Estimated by a model fitted to DFT

According to ML-r2SCAN+rVV10, a film of Ti$_{2}$O(10$\bar{1}$0) [P$\bar{3}$m1] on CuAl$_{2}$(110) [I4/mcm] has a work of separation of 3.6 J/m2.